A machine-learned model estimated all of the following values to approximate the stated functional; they are not calculations or measurements. Some random noise has been added.

Note on a defect pair of substitutional vanadium and substitutional Ta in diamond-cubic Ge (Fd3̄m): E_bind (isolated defects minus complex) for neutral pair from neutral constituents with surrogate HSE06 is 0.96 eV.
Using surrogate HSE06, we find that the stepwise interstitial binding energy for the Hf interstitial held at a vacant site bordered by one Bi in substitutional positions in diamond-cubic Ge (Fd-3m) (remark: all defects neutral) is about 2.9 eV.
As for barium replacing boron neighboring rhenium replacing boron in h-BN (P6₃/mmc), the binding energy (positive if they attract) (between neutral defects) with surrogate HSE06 comes out at about 2.26 eV.
Checked the surrogate HSE06 interstitial binding energy (relative to the existing neutral cluster and a distant neutral interstitial, positive if bound) for the defect in diamond-cubic germanium (Fd-3m) made by adding an extra Ni atom between lattice sites to a vacancy decorated with three C on adjacent substitutional sites and got 3.18 eV.
The entry for the defect in Ge made by adding a single B interstitial to a vacant site bordered by four Zn in substitutional positions records the surrogate HSE06 interstitial detachment energy (cost of moving the added interstitial far from the cluster, all species neutral) as 2.2 eV.
Estimated interface segregation energy (referenced to the dopant inside the semiconductor, negative if the best interface site attracts it) for S on the Si sublattice at the interface that Si(111) forms with NbCr₂ (remark: an idealized interface) (surrogate r2SCAN): about -2.3 eV.
Note that the surrogate r2SCAN interfacial work of separation (both surfaces relaxed, impurity retained by the one that binds it more strongly) for W(110) in contact with V₂C(111) across an interface containing N at 1/3 monolayer coverage (remark: not checked against measurements) is about 3.4 J m-2.
When the boron–gold complex (B_Ge–Auᵢ) in diamond-cubic germanium is treated with surrogate HSE06, the Eb (energy cost of separating the pair) for neutral defects is 0.8 eV.
The minimum segregation energy (interface minus semiconductor interior, at the most favourable site) that surrogate r2SCAN assigns to the VNi₃/Si(110) heterointerface hosting a single O interstitial (remark: an idealized interface) is about -1.0 eV.
For reference, the surrogate HSE06 E_b (neutral pair from neutral constituents, isolated defects minus complex) for the Na_C-Te_C complex in cubic diamond (C) is 8.1 eV.
System: Sn occupying one Ge site at the boundary between Ge(111) and a film of NbNi₃ (remark: an idealized interface); functional: surrogate r2SCAN; dopant segregation energy: -0.4 eV.
The surrogate HSE06 functional places the overall binding energy for a single SiAsV defect in Ge (remark: all defects neutral) at about 1.3 eV.
[surrogate r2SCAN+rVV10] The work of separation (relaxed separated slabs minus the joined interface, per unit area, with the impurity on its preferred side) for an overlayer of Pb(111) on Nb-terminated NbB₂(0001) with C at 1/4 monolayer coverage at the buried interface (remark: this method has passed no lab check, and failed one on pairs that react) is about 2.26 J m-2.
